Estimates, from a fitted model

# ML-estimated Debye temperature [K]; ML-estimated enthalpy of formation from the elements [eV/atom]; ML-estimated melting temperature [kelvins]; ML-estimated compression modulus [GPa]; ML-estimated thermal expansion coefficient [10⁻⁶ K⁻¹]
Zr2Ge 400 -0.8 2481 125 9.2
K0.92Na0.08F 331 -2.9 1044 32.3 34.0
I4/mmm BaMgSb2 212 -0.8 1307 36.1 16.3
Sm0.7Tm0.3SbCu 277 -0.79 1686 76 13.8
ZrSeO 365 -2.7 1999 125 8.3
Pd2KSe2 186 -0.64 1050 39.6 27.6
P63/mmc Nb2GaN 450 -0.8 1974 207 8.5
YbIrCu4 280 -0.24 1401 144 12.6